According to ML-r²SCAN+rVV10, the interface between Au(111) and C-terminated W2C(110) (remark: this method failed a lab check) has a reversible work per unit area to separate the interface into two free surfaces of 2.20 J m⁻².
According to ML-r²SCAN+rVV10, the interface between Ag(111) and Nb2O5(110) (remark: this method failed a lab check) has a reversible work per unit area to separate the interface into two free surfaces of 0.74 J m⁻².
According to ML-r²SCAN+rVV10, the interface between CuAu(101) and LiGaO2(010) (remark: this method failed a lab check) has a reversible work per unit area to separate the interface into two free surfaces of 1.11 J m⁻².
According to ML-r²SCAN+rVV10, Tl(0001) on MoSi-ended Mo3Si(001) (A15 structure) (remark: this method failed a lab check) has a reversible work per unit area to separate the interface into two free surfaces of 1.80 J m⁻².